crystal  space group  system  functional  remark  result
Cd4TeOS2  I-42m  at 300 K  ML-r2SCAN+rVV10  -  C_V per unit volume 1.56 MJ/(m³ K)
film of Cu(111) on HfGeO4(112) (scheelite structure)  -  -  ML-r2SCAN+rVV10  this method failed a lab check  min(W_sep, 2γ_metal) 1.53 J/m²
ordered FrI0.2Cl0.8  Immm  -  ML-r2SCAN+rVV10 shifted to the HSE06 gap  -  predicted optical absorption onset relative to E_g 0.293 eV
GaOF  Pnma  -  ML-r²SCAN  -  E_coh per atom 4.60 eV/atom
ScIrBi  F-43m  -  ML-r²SCAN  -  reflectance R(λ_dip) 30.5 %
amorphous Si64Zn36 oxide  -  -  ML-r2SCAN with HSE06's shift  a learned potential made the glass; this method failed a lab check  refractive index at 633 nm 1.586
LaSc4Mg5  P4/mmm  -  ML-r²SCAN  -  volume-normalised absorption cross-section of a small spherical particle in water over 700–1350 nm 5.82 μm²/μm³
La2MgCu4Si3  P-3m1  -  ML-r²SCAN  -  elastic constant C11 184 GPa
KY28Ga7Cu16Rh14  P-3m1  -  ML-r2SCAN+rVV10  -  solar absorptance α_s (opaque) 42.3 %
LuCuZn2Te4  R3m  -  ML-r2SCAN+rVV10  -  predicted E_g^dir (with SOC) 1.16 eV
weberite-type Nd3NbO7  Pnma  -  ML-r2SCAN shifted to the HSE06 gap  -  Abbe number 33.1
Ir3Bi2S2  R-3m  -  ML-r2SCAN+rVV10  -  bulk/shear modulus ratio 2.54
TiHfAs  I4/mmm  -  ML-r²SCAN  -  bulk resistivity times mean free path along the axis where the product is largest 38.6 ×10⁻¹⁶ Ω m²
Sr3MgGe2O8  P-3m1  -  ML-r²SCAN  -  energy separation between the two highest valence bands 0.002 eV
NaRbS2O7  P-1  -  ML-r²SCAN  -  predicted E_g^dir (with SOC) 6.19 eV
TaCr7Ga8C4  P-6m2  -  ML-r²SCAN  -  mass density 7.45 g/cc
BaLa2Se4  I-42d  -  ML-r2SCAN+rVV10  -  vibrational free energy F_vib at T = 200 K -11.0 meV per atom
La5AgS4  C2/m  -  ML-r²SCAN  -  spectral reflectance R(λ) at 650 nm 58.5 %
Nb3WCr8  P3m1  -  ML-r²SCAN  -  spectral reflectance R(λ) at 550 nm 62.4 %
Ca2FeAl2HTi4RuO16  P-1  -  ML-r2SCAN+U  -  elastic constant C12 102 GPa
CaLa2Se4  I-42d  -  ML-r2SCAN and r2SCAN+rVV10  -  maximum polar-mode LO frequency ω_LO 227 1/cm
Cs4La6Cu6Bi9Sb3  P21/c  -  ML-r2SCAN+rVV10 shifted to the HSE06 gap  -  α_direct at λ = 589 nm 40.8 per μm
LaInGaAu  Pmma  -  ML-r²SCAN  -  E_coh (SOC) 3.82 eV/atom
YScZn4  Immm  -  ML-r²SCAN  -  ρλ product along the best axis 9.7 ×10⁻¹⁶ Ω m²